The following values are all machine-learning estimates of the named functional's results, rather than calculations or measurements. Some random noise has been added.

Density functional theory with ML-predicted HSE06 puts the association energy (energy released on pairing, with all species neutral) for Cr on the Ge sublattice with Cd on the Ge sublattice as its nearest neighbour in SiGe at about 1.07 eV.
The ML-predicted r2SCAN value of the energy of segregation (dopant at the optimal interface site minus dopant in the semiconductor) for the W_i defect placed at the Hf4CuSi4-on-SiGe(110) interface (remark: an idealized interface) is -2.06 eV.
The value we adopt for the ML-predicted HSE06 neutral binding energy (referenced to the two isolated neutral defects, positive if pairing is favoured) of a defect pair in germanium with the Na_i defect next to Sn at a site normally held by Ge is about 0.4 eV.
ML-predicted HSE06 predicts the defect-pair binding energy (all species neutral, positive for attraction) for the Sc interstitial with a single As atom replacing O as its nearest neighbour in SnO2 (P42/mnm) to be 1.2 eV.
For W(110) bonded to Hf-ended SrHfO3(101) (orthorhombic perovskite structure) with O at 0.89 monolayer coverage in between (remark: this method failed a lab check: a work of adhesion's change between two substrates), the interfacial work of separation at the ML-predicted r2SCAN+rVV10 level of theory is about 1.51 J/m².
For ZnS containing a single Sc interstitial and a single N atom replacing S as nearest neighbours, the ML-predicted HSE06 association energy (energy released on pairing, with all species neutral) is 4.5 eV.
Modelling W(110) on ZrC(001) (rock salt structure) with 2.3e14 C atoms per square centimetre between them (remark: this method has passed no lab check, and failed one on pairs that react) with ML-predicted r2SCAN+rVV10, one finds that the interfacial work of separation (both surfaces relaxed, impurity retained by the one that binds it more strongly) is 3.9 J/m2.
Q: What is the ML-predicted HSE06 binding energy (separated minus paired, all defects neutral) for the V_O defect in the first coordination shell of the Au interstitial in wurtzite BeO? A: 8.6 eV.
Density functional theory with ML-predicted HSE06 puts the defect-pair binding energy for one Zn atom in place of a host Zr atom next to the Re-on-Zr substitution in ZrSiO4 (I41/amd) (remark: all defects neutral) at 2.57 eV.
The short answer is that the ML-predicted r2SCAN work of adhesion (energy per area to part the interface into relaxed surfaces, leaving the impurity where the energy is lower) for TiN(001) deposited over 1.2e15 Ti atoms per square centimetre on Mo-ended CuAl2-type Mo2B(001) (remark: not checked against measurements) is 2.5 J/m2.
What does ML-predicted HSE06 give for the interstitial trapping energy of one F atom in an interstitial position held at a vacant site bordered by four C in substitutional positions in Ge (Fd-3m) (remark: all defects neutral)? about 1.7 eV.
With exchange and correlation described by ML-predicted HSE06, the association energy (energy released on pairing, with all species neutral) for the 1NN complex of Mn at an interstitial site with a single Ga vacancy in GaSb (F-43m) is 3.1 eV.
The ML-predicted HSE06 result for the neutral binding energy (referenced to the two isolated neutral defects, positive if pairing is favoured) of Y2O3 containing the O vacancy and the Ru_Y substitutional defect as nearest neighbours is 1.65 eV.
ML-predicted r2SCAN predicts the work of separation for the Bi(0001)/Ta-ended Ta2AlC(0001) (211 MAX structure) stack with 1.14 ML of P between the layers (remark: not checked against measurements) to be 0.3 J/m².
The entry for Ni(111) on ZrN(110) (rock salt structure) with 3.4 C atoms per square nanometre where the two meet (remark: this method has passed no lab check, and failed one on pairs that react) records the ML-predicted r2SCAN+rVV10 interfacial work of separation (both surfaces relaxed, impurity retained by the one that binds it more strongly) as about 3.84 J/m2.
Evaluating the pair binding energy (energy of the isolated neutral defects minus that of the neutral pair) for one O atom in place of a host Se atom and a single N atom replacing Se side by side in ZnSe with ML-predicted HSE06 gives 0.3 eV.
For CuAu(101) on C54-type TiSi2(111) with B at a dose of 8.9e14 cm^-2 trapped beneath the film (remark: this method has passed no lab check, and failed one on pairs that react), the film-substrate work of separation (including relaxation, with the impurity remaining on the surface where it is more stable) expected from ML-predicted r2SCAN+rVV10 is 2.2 J/m2.
